Estimates for ideal, clean interfaces

{"formula": "P-421m BaTe3(001) on F-43m AlAs(100)", "xc": "ML-r2SCAN+rVV10", "separation work [J/m2]": 1.78}
{"formula": "cubic strontium sulfide (100)/cubic rubidium germanium iodide (100)", "xc": "ML-r2SCAN+rVV10", "separation work [J/m2]": 0.3}
{"formula": "monoclinic arsenic telluride (001)/orthorhombic Sr2PdO3(001)", "xc": "ML-r2SCAN+rVV10", "separation work [J/m2]": 0.41}
{"formula": "orthorhombic silver selenate (001)/cubic zirconia(111)", "xc": "ML-r2SCAN+rVV10", "separation work [J/m2]": 1.24}